Neural-network predictions for materials that may not exist.

With ML-r2SCAN meta-GGA, we obtain for Ba3CdPtO6 (R-3c) an electron effective mass of 1.13 electron masses.

Calculations on a Sc atom occupying a Zr lattice site in alpha-ZrW$_{2}$O$_{8}$ with ML-r2SCAN with HSE06 band edges (remark: further charges may be stable) yield a transition level above valence band (0/-1) of 1.48 eV.

With ML-r2SCAN with HSE06 band edges, we obtain for Cl on Se's site in HgBeSe2 (I-42d) (in the growth that favours it most) (remark: further charges may be stable) a formation energy with Fermi level in mid gap of 0.48 eV.

With ML-RPBE, we obtain for the (111) surface of LiZn2Sb (Fm-3m) an adsorption energy of H by RPBE of 0.22 eV.

With ML-r2SCAN meta-GGA, we obtain for BaTi$_{2}$Se$_{5}$ (P$\bar{1}$, no. 2) a bulk modulus of 35.4 GPa.

With ML-r2SCAN meta-GGA, we obtain for the (1 0 0) surface of Ba$_{2}$Cu(PO$_{4}$)$_{2}$ (C2/m, no. 12) (from the bulk band edges) an ionization energy of 6.19 eV.

Calculations on the (11-20) surface of Hf3MoN6 (P-62m) (from the bulk band edges) with ML-r2SCAN meta-GGA yield an ionization energy of 4.80 eV.

Calculations on Rb$_{4}$B$_{8}$Br$_{21}$F$_{7}$ (P1, no. 1) with ML-HSE06 hybrid DFT yield a predicted band gap of 5.68 eV.

With ML-r2SCAN meta-GGA, we obtain for the (2 1 1) surface of Al$_{3}$Zn$_{3}$Fe$_{2}$Ni$_{8}$ (F$\bar{4}$3m, no. 216) a work function of 4.44 eV.

With ML-r2SCAN+rVV10, we obtain for the NiSi$_{2}$ (111)–single-layer MoTe$_{2}$ interface a unrelaxed work of separation of 0.44 J/m².

Calculations on a vanadium atom occupying a Te lattice site in SiTeO (P2$_{1}$/c, no. 14) with ML-HSE06 hybrid DFT (remark: further charges may be stable) yield a transition level above valence band (0/-1) of 1.63 eV.

Calculations on NiTcO$_{3}$ (R$\bar{3}$, no. 148) with ML-r2SCAN+U yield a hole mass of 4.9 m_e.